Rough figures, taken from calculations and perturbed at random.

Based on approximate r2SCAN meta-GGA, the segregation energy E_seg from the Si0.25Ge0.75 interior for Ge on (001)-oriented Si0.25Ge0.75 with C occupying Ge or Si lattice sites at the interface (1.59×10¹⁴ per cm²) (remark: the alloy is an ordered stand-in) is estimated at about -0.03 eV.
If you need the metastable (+/0) donor level above the valence band for the complex formed by sulfur on the arsenic site and an arsenic-site vacancy in CuAu-type InGaAs2 (an ordered alloy), approximate HSE06 hybrid DFT gives about 1.09 eV.
This section concerns C on Al's site next to Zn on Al's site in α-Al2O3 (R-3c) (remark: C_Al–Zn_Al(-3) has rearranged away from the named sites; the host may rearrange around C_Al–Zn_Al(-3)), whose metastable (3−/4−) transition level below the conduction band in approximate HSE06 hybrid DFT is about 1.46 eV.
For the grain boundary segregation energy for the lowest-energy site of Zr-doped Cu at 500 K, approximate r2SCAN meta-GGA yields -1.04 eV.
Here the free energy of solute segregation to grain boundaries for Pd-doped Ag at 450 K is given by approximate r2SCAN meta-GGA as -0.1 eV.
Here the E_mig for 3D diffusion for migration of the hydrogen interstitial in BN (F-43m, cubic, zinc-blende, charge state -1) is given by approximate HSE06 hybrid DFT as 1.4 eV.
For Al on Si's site next to B on Si's site in diamond cubic Si (Fd-3m), the lowest energy found relative to the nearest-neighbour configuration for defects 4.52 Å apart in charge state -2 expected from approximate r2SCAN meta-GGA is about 0.2 eV.
The approximate PBE0 functional places the (0/−) acceptor level above the valence band for the complex formed by lanthanum on the hafnium site and strontium on the hafnium site in m-HfO2 (remark: the host may rearrange around La_Hf–Sr_Hf(0); the host may rearrange around La_Hf–Sr_Hf(-1)) at about 1.0 eV.
Applied to a Σ13(320) grain boundary in Mo with S for its tight atom, in a 2-fold cell, approximate r2SCAN meta-GGA gives the segregation energy per point defect as about -1.6 eV.
Property: unrelaxed work of separation; system: the interface between AlRu and ZrO2 (remark: a learned potential made the glass); approximate r2SCAN meta-GGA value: 2.28 J/m2.
Based on approximate HSE06 + spin-orbit coupling, the barrier height for electrons going from Al0.75Ga0.25N to In0.3125Al0.6875N for the junction between Al0.75Ga0.25N and In0.3125Al0.6875N grown on GaN(0001) is estimated at about -1.15 eV.
Modelling the complex formed by boron on the silicon site and fluorine on the carbon site in 4H-SiC with approximate r2SCAN meta-GGA, one finds that the pair binding energy (B_Si′ + F_C••• -> (B_Si–F_C)••, energy cost of separating the pair) is about 3.1 eV.
